Machine-learning estimates, not calculations

rhombohedral LaAlO3, F occupying one O site paired with substitutional Y on the Al site at nearest-neighbour distance by ML-HSE06 (remark: shallow levels aren't counted) -> +2/+1 thermodynamic level (from VBM) 0.17 eV
β-Si3N4, nearest-neighbor pair of Si in place of one N atom and K at a Si site by ML-estimated HSE06 -> binding energy (positive if they attract) (between neutral defects) 7.07 eV
corundum (Al2O3), Cl on O's site next to interstitial Cr by ML-estimated HSE06 (remark: shallow levels aren't counted) -> E(0/-1) − E_VBM 7.78 eV
3C-SiC, Al substituting for Si directly beside Sn occupying one Si site by ML-estimated HSE06 -> binding energy (positive if they attract) (Fermi level at the conduction band's bottom) -0.05 eV
tetragonal rutile SnO2, In on Sn's site next to interstitial Co by ML-estimated HSE06 -> binding energy (positive if they attract) (In_Sn(0) + Co_i(+2) → In_Sn–Co_i(+2)) 1.47 eV
wurtzite GaN, Cu interstitial adjacent to a single Al atom replacing Ga by ML-HSE06 (remark: shallow levels aren't counted) -> +2/+1 thermodynamic level below the CBM 2.62 eV
diamond cubic Si [Fd-3m], boron atom occupying a silicon site paired with palladium in place of one silicon atom by ML-estimated HSE06 -> complex binding energy with E_F at the conduction band's bottom -0.19 eV
hexagonal La2O3 [P-3m1], Na_i defect immediately neighbouring one F atom in place of a host O atom by ML-estimated HSE06 -> binding energy of the 0 complex 0.43 eV
quartz (SiO2) [P3221], interstitial K atom next to the P-on-Si substitution by ML-predicted HSE06 -> pair binding energy at total charge +2 -1.16 eV
C, Pd interstitial with charge +2, diamond-cubic by ML-predicted HSE06 -> migration barrier 3.36 eV
polar orthorhombic HfO2, mobile interstitial Co with charge +2 by ML-estimated r2SCAN -> hopping barrier for long-range diffusion 2.76 eV
BAs [F-43m], Ca interstitial with charge +2, zinc-blende by surrogate HSE06 -> migration barrier 1.97 eV
zinc-blende GaAs, 1NN complex of one Cl atom in an interstitial position with substitutional N on the As site by ML-predicted HSE06 -> binding energy (positive if they attract) (between neutral defects) 0.72 eV
HfZrO4 [Pc], nearest-neighbor pair of a cobalt interstitial and arsenic at an oxygen site, an ordered alloy by ML-HSE06 -> binding energy associated with As_O(+1) + Co_i(+2) → As_O–Co_i(+3) 0.46 eV
GaSb [F-43m], Ta hopping via vacancies, zinc-blende, on Ga's site, paired with a vacancy of Ga, charge -1 by ML-predicted r2SCAN -> long-range migration barrier 1.83 eV
anatase TiO2, nearest-neighbor pair of a carbon atom at an interstitial site and niobium on the titanium site by ML-predicted HSE06 (remark: shallow levels aren't counted) -> +1/0 ionization level above the VBM 3.45 eV
tungsten diselenide [P6_3/mmc], diffusion of interstitial vanadium, bulk 2H, q=0 by ML-predicted DFT-HSE06 -> migration barrier 1.39 eV
zinc-blende SiGe, nearest-neighbor pair of interstitial copper and a phosphorus atom occupying a germanium site, an ordered alloy by ML-predicted HSE06 -> fixed-charge binding energy (q = 0) 0.74 eV
ZnTe [F-43m], Ti on Zn's site next to a vacancy of Zn by surrogate HSE06 (remark: shallow levels aren't counted) -> thermodynamic -1/-2 level above the valence band 1.46 eV
InGaZnO4 [P2/m], P substituting for In next to an O vacancy, an ordered alloy by estimated HSE06 -> defect-pair binding energy for P_In(+2) + v_O(0) → P_In–v_O(+2) 0.49 eV
cubic Y2O3, C atom occupying an O site next to a vacant O site by ML-predicted HSE06 (remark: shallow levels aren't counted) -> transition level above valence band (+4/+3) 2.44 eV
ZB InP, V_P-Cl_i complex by estimated HSE06 -> fixed-charge binding energy for v_P(+1) + Cl_i(+1) → v_P–Cl_i(+2) 1.21 eV
zinc-blende ZnSe, vacancy-mediated Be_Zn (V_Zn partner) in charge state -2 by ML-estimated HSE06 -> activation energy for migration 1.51 eV
C-type Sc2O3, Li on Sc's site next to interstitial C by estimated HSE06 (remark: shallow levels aren't counted) -> E(+2/0) − E_VBM 3.11 eV
tetragonal SrTiO3, first-neighbour pair formed by Fe occupying one Sr site and interstitial N by ML-estimated HSE06 (remark: shallow levels aren't counted) -> +2/+1 charge-state transition energy above the VBM 1.52 eV
β-Ga2O3, nearest-neighbor pair of a Na_i interstitial and a Cl interstitial by ML-HSE06 -> binding energy (attraction positive) for Cl_i(+1) + Na_i(+1) → Cl_i–Na_i(+2) -0.07 eV
fluorite CaF2, Ga_int in charge state -1 by surrogate r2SCAN -> energy barrier for diffusion (excluding formation) 0.77 eV
Si2N2O [Cmc21], interstitial Sn in charge state 0, orthorhombic by estimated r2SCAN -> migration barrier 0.86 eV
hafnon, HfSiO4, Mo_Hf substitution paired with W replacing a Hf atom by ML-predicted HSE06 (remark: shallow levels aren't counted) -> ε(+1/0) above the valence band maximum 3.61 eV
rutile GeO2, As_O-Cr_i complex by surrogate HSE06 (remark: shallow levels aren't counted) -> ε(+5/+4) referenced to the valence band edge 0.5 eV
fluorite CeO2, Al on Ce's site next to C on O's site by surrogate HSE06 -> neutral binding energy 3.14 eV
ZrSiO4 [I41/amd], nearest-neighbour pair of one Ti atom in place of a host Zr atom and P at a site normally held by Si by surrogate HSE06 -> binding energy (positive if they attract) (P_Si(-1) + Ti_Zr(-2) → P_Si–Ti_Zr(-3)) -0.03 eV